Surrogate-model predictions for materials that may not exist

Co on Si's site in Be3SiO4 (C222) was studied in ML-r2SCAN with HSE06 band edges (remark: further charges may be stable), where its transition level above valence band (0/-1) equals 1.47 eV. HgTeS3 (P2_1/c, #14) (at 300 K) was studied in ML-r2SCAN meta-GGA, where its isotopically pure lattice thermal conductivity equals 0.66 W/(m K). Within ML-r2SCAN with HSE06 band edges, the Mg_Sc defect in Sc2O2S (P6_3/mmc, #194) (in the growth that favours it most) (remark: further charges may be stable) is found to have a formation energy with Fermi level in mid gap of 0.19 eV. a-Zn–Al–O (45.1 at.% Zn, 3.9 at.% Al and 51 at.% O) was studied in ML-r2SCAN meta-GGA (remark: a learned potential made the glass), where its static dielectric constant equals 11.7. K2Li3Tl10As5Br30 (R-3) (at 300 K) was studied in ML-r2SCAN+rVV10, where its isotopically pure lattice thermal conductivity equals 0.240 W/(m K). the β-(AlxGa1−x)2O3 (x = 0.25)/β-Al0.75In0.5Ga0.75O3 heterojunction (substrate: β-Al0.5In0.25Ga1.25O3(−201)) was studied in an ML model of a dielectric-dependent hybrid with spin–orbit coupling (remark: this method failed a lab check), where its hole barrier from the first layer into the second equals -0.27 eV. Y4AuC2Pb (P-6m2) was studied in ML-r2SCAN meta-GGA, where its formation energy equals -0.63 eV/atom. the AlAs1−xPx (x = 0.125)/GaP1−xSbx (x = 0.875) heterojunction (substrate: In0.8125Ga0.1875As0.3125P0.6875(110)) was studied in ML-HSE06 with spin–orbit coupling (remark: this method failed a lab check), where its electron barrier from the first layer into the second equals 0.09 eV. Within ML-r2SCAN+D4, Bi3AsSe6 (P2_1/m, #11) is found to have a shear modulus of 10.2 GPa. Ba8PtHf7O24 (P-3m1, #164) was studied in ML-r2SCAN meta-GGA, where its bulk modulus equals 162 GPa. Within ML-r2SCAN+rVV10, a film of orthorhombic Sb2S3(100) on tetragonal BiOF(001) (remark: this method failed a lab check) is found to have a work of separation of 0.29 J/m². Within ML-r2SCAN with HSE06 band edges, the Vac_Ga defect in Li6Ga5N7 (R3m, #160) (in the growth that favours it most) (remark: further charges may be stable) is found to have a formation energy with Fermi level in mid gap of 4.17 eV.